Approximate values from a learned model:

[ML-r2SCAN+U] FeNiLaCaO₆ (#7), at 300 K: tunnelling contribution as a percentage of thermal conductivity = 18
[ML-r2SCAN] GaCo₂BiO₅ (#1), at 300 K: tunnelling contribution as a percentage of thermal conductivity = 10
[ML-r2SCAN] Li2ZrO3 (Immm), at 300 K: tunnelling contribution as a percentage of thermal conductivity = 14
[ML-r2SCAN] SrCs₂H₄ (#139), at 300 K: tunnelling contribution as a percentage of thermal conductivity = 6
[ML-r2SCAN] CuRb₂Cs₄Si₂O₈ (#136), at 300 K: tunnelling contribution as a percentage of thermal conductivity = 29
[ML-r2SCAN] HoCsO₂ (#166), at 300 K: tunnelling contribution as a percentage of thermal conductivity = 2
[ML-r2SCAN] BiVK₂CsF₁₁ (#62), at 300 K: tunnelling contribution as a percentage of thermal conductivity = 54
[ML-r2SCAN] In₃AsP₂ (#70), at 300 K: tunnelling contribution as a percentage of thermal conductivity = 2